# Machine-learning estimates for known or invented materials

Crystal, Space group, Case, Theory, Remark, Result
"In0.625Al0.0625Ga0.3125As0.625P0.375–InP heterointerface, strained to InAs (110)", -, -, ML-HSE06 with spin–orbit coupling, this method failed a lab check, electron barrier from the first layer into the second 0.21 eV
potassium lanthanum tetraphosphate (KLaP4O12), "P21, No. 4", "(100) surface, from the bulk band edges", ML-DFT-HSE06, -, ionization potential 8.79 eV
Ag2BaSiSe2S2, "C2, No. 5", -, ML-DFT-r2SCAN, -, static permittivity 11.8
glassy Si0.47Ta0.31La0.22O2.04, -, -, ML-r²SCAN with HSE06's shift, a learned potential made the glass; this method failed a lab check, predicted Tauc gap 5.31 eV
CaGe2S4, Pnma, -, ML-DFT-r2SCAN, -, electronic permittivity 5.78
Th(111) contact on cubic ZrO2(111), -, -, ML-r²SCAN+rVV10 with HSE06 band edges, this method failed a lab check, electron barrier 0.73 eV
Ni2La2Se, "P-6m2, No. 187", -, ML-r²SCAN+rVV10, -, plasma frequency 2.34 eV
Ni3PoO6, "R3, No. 146", -, ML-r²SCAN+U, -, mean electron mass 0.39 electron masses